# Estimates from a network trained on simulations for materials that may not exist

We ran ML-r2SCAN on CaBa2As2 (P-3m1) (at T = 300 K) and found that its heat-capacity-weighted anharmonic linewidth-to-frequency ratio in percent is 4.63.

We ran ML-r2SCAN+rVV10 on Ca4Te3S (Pmmm) (at T = 300 K) and found that its heat-capacity-weighted anharmonic linewidth-to-frequency ratio in percent is 1.89.

When EuLa2O4At (P4/mmm) (at T = 300 K) is calculated with ML-r2SCAN, the heat-capacity-weighted anharmonic linewidth-to-frequency ratio in percent is 2.24.

We ran ML-r2SCAN+U on Na2Li3Ni5F15 (Pnma) (at T = 300 K) and found that its heat-capacity-weighted anharmonic linewidth-to-frequency ratio in percent is 3.83.

We ran ML-r2SCAN+rVV10 on CaSn2PbS4 (P21/c) (at T = 300 K) and found that its heat-capacity-weighted anharmonic linewidth-to-frequency ratio in percent is 5.78.

We ran ML-r2SCAN on C3H4ON2S (P-1) (at T = 300 K) and found that its heat-capacity-weighted anharmonic linewidth-to-frequency ratio in percent is 4.78.

When Cu2CdSiS4 (I-42m) (at T = 300 K) is calculated with ML-r2SCAN, the heat-capacity-weighted anharmonic linewidth-to-frequency ratio in percent is 3.04.

We ran ML-r2SCAN on KZn2(BO3)I2 (R32) (at T = 300 K) and found that its heat-capacity-weighted anharmonic linewidth-to-frequency ratio in percent is 4.85.

When BaMg3(As2O7)2 (P21/c) (at 300 K) is calculated with ML-r2SCAN, the heat-capacity-weighted anharmonic linewidth-to-frequency ratio in percent is 1.82.

When Sr4N2Se (Cmcm) (at 300 K) is calculated with ML-r2SCAN, the heat-capacity-weighted anharmonic linewidth-to-frequency ratio in percent is 5.21.

We ran ML-r2SCAN on Sr2GdBiO6 (P-1) (at T = 300 K) and found that its heat-capacity-weighted anharmonic linewidth-to-frequency ratio in percent is 4.01.

We ran ML-r2SCAN on Ag2HgSnS4 (P-42m) (at T = 300 K) and found that its heat-capacity-weighted anharmonic linewidth-to-frequency ratio in percent is 7.27.

When B6P (boron subphosphide) (R-3m) (at T = 300 K) is calculated with ML-r2SCAN, the heat-capacity-weighted anharmonic linewidth-to-frequency ratio in percent is 0.13.

When Na2Se (sodium selenide) (Fm-3m) (at T = 300 K) is calculated with ML-r2SCAN, the heat-capacity-weighted anharmonic linewidth-to-frequency ratio in percent is 2.10.

When SrY2F8 (I422) (at T = 300 K) is calculated with ML-r2SCAN, the heat-capacity-weighted anharmonic linewidth-to-frequency ratio in percent is 3.32.

We ran ML-r2SCAN+U+rVV10 on In3Po2Br9 (P63/mmc) (at T = 300 K) and found that its heat-capacity-weighted anharmonic linewidth-to-frequency ratio in percent is 7.11.

We ran ML-r2SCAN on Pb2CuO2F2 (I4/mmm) (at T = 300 K) and found that its heat-capacity-weighted anharmonic linewidth-to-frequency ratio in percent is 6.10.

When Ag2HgGeS4 (I-42m) (at 300 K) is calculated with ML-r2SCAN, the heat-capacity-weighted anharmonic linewidth-to-frequency ratio in percent is 7.36.

We ran ML-r2SCAN on LiAlMo2O8 (lithium aluminum molybdate) (C2/c) (at T = 300 K) and found that its heat-capacity-weighted anharmonic linewidth-to-frequency ratio in percent is 4.16.

When Sm3MnTlS7 (P63) (at 300 K) is calculated with ML-r2SCAN, the heat-capacity-weighted anharmonic linewidth-to-frequency ratio in percent is 3.19.

When Hg2Cd2GeS6 (Cc) (at T = 300 K) is calculated with ML-r2SCAN, the heat-capacity-weighted anharmonic linewidth-to-frequency ratio in percent is 4.64.

We ran ML-r2SCAN+rVV10 on RbAuTe (Pmma) (at T = 300 K) and found that its heat-capacity-weighted anharmonic linewidth-to-frequency ratio in percent is 5.44.

We ran ML-r2SCAN+rVV10 on Ga3AsSe3 (Pmm2) (at T = 300 K) and found that its heat-capacity-weighted anharmonic linewidth-to-frequency ratio in percent is 0.77.

When PbAl2Ti2O8 (P-3) (at T = 300 K) is calculated with ML-r2SCAN, the heat-capacity-weighted anharmonic linewidth-to-frequency ratio in percent is 3.16.

We ran ML-r2SCAN+rVV10 on Ca3Ge2P4 (P21/c) (at T = 300 K) and found that its heat-capacity-weighted anharmonic linewidth-to-frequency ratio in percent is 1.01.

When effenbergerite (Han blue) (at T = 300 K) is calculated with ML-r2SCAN, the heat-capacity-weighted anharmonic linewidth-to-frequency ratio in percent is 5.65.

We ran ML-r2SCAN on Ba2CuO2F2 (I4/mmm) (at T = 300 K) and found that its heat-capacity-weighted anharmonic linewidth-to-frequency ratio in percent is 4.14.

When Li3BiCd2O6 (C2/m) (at T = 300 K) is calculated with ML-r2SCAN, the heat-capacity-weighted anharmonic linewidth-to-frequency ratio in percent is 7.87.

When SiBiTe (P31) (at T = 300 K) is calculated with ML-r2SCAN+rVV10, the heat-capacity-weighted anharmonic linewidth-to-frequency ratio in percent is 1.21.

We ran ML-r2SCAN on PdAu2F8 (P21/c) (at T = 300 K) and found that its heat-capacity-weighted anharmonic linewidth-to-frequency ratio in percent is 3.16.

When RbHfAl4NiTe8P (P-1) (at T = 300 K) is calculated with ML-r2SCAN, the heat-capacity-weighted anharmonic linewidth-to-frequency ratio in percent is 2.88.

When IrSF (R-3m) (at T = 300 K) is calculated with ML-r2SCAN, the heat-capacity-weighted anharmonic linewidth-to-frequency ratio in percent is 0.88.